ML estimates for real and hypothetical materials.

crystal & space group & system & method & remark & result \\
\hline
TeO2 & Fdd2 & N on Te's site, in the growth that favours it most & ML-r2SCAN with HSE06 band edges & further charges may be stable & formation energy with Fermi level at valence band top (charge +1) 3.0 eV \\
InNb3O9 & P21/m & - & ML-DFT-r2SCAN & - & universal anisotropy index 1.5 \\
Na2ScGaSe4 & I-4 & - & ML-r2SCAN+rVV10 & - & electron mass (in the ab plane) 1.9 m_e \\
Li$_{3}$Cu$_{5}$Ge$_{3}$Ir$_{6}$Rh & P6$_{3}$mc & - & ML-DFT-r2SCAN & - & elastic constant (C13) 133 GPa \\